Estimates for ideal, clean interfaces

- P63/mmc Zr(0001) on R-3c LaAlO3(0001): surrogate r2SCAN+rVV10 (remark: this method failed a lab check: work of separation) interfacial work of separation 2.08 J/m^2
- ruthenium(10-10) on top of copper(100): surrogate r2SCAN+rVV10 interfacial work of separation 3.94 J/m^2
- P-3m1 NiTe2(0001) on Fm-3m Ag(100): surrogate r2SCAN+rVV10 interfacial work of separation 1.24 J/m^2
- indium monotelluride (100) on top of Zr9S2(001): surrogate r2SCAN+rVV10 interfacial work of separation 2.56 J/m^2
- AuSn(10-11) on top of aluminum diboride (10-11): surrogate r2SCAN+rVV10 interfacial work of separation 1.63 J/m^2
- Fm-3m HfC(100) on Fm-3m LaSe(100): surrogate r2SCAN+rVV10 interfacial work of separation 1.17 J/m^2
- Ba3SnO(110) on top of lithium(100): surrogate r2SCAN+rVV10 interfacial work of separation 0.8 J/m^2
- tin(100) on O-terminated PdCoO2(0001): surrogate r2SCAN+rVV10 (remark: this method has passed no lab check, and failed one on pairs that react) interfacial work of separation 2.57 J/m^2
- LaCd(110) on top of Sr2Ru3O10(100): surrogate r2SCAN+rVV10 interfacial work of separation 3.7 J/m^2
- Fm-3m Ni(110) on Pm-3m BaSnO3(110): surrogate r2SCAN+rVV10 (remark: this method failed a lab check: work of separation) interfacial work of separation 2.18 J/m^2
- Pnma Ni2Si(001) on Pm-3m LaSn3(100): surrogate r2SCAN+rVV10 interfacial work of separation 2.56 J/m^2
- chromia(0001) on top of indium fluoride (0001): surrogate r2SCAN+rVV10 interfacial work of separation 1.33 J/m^2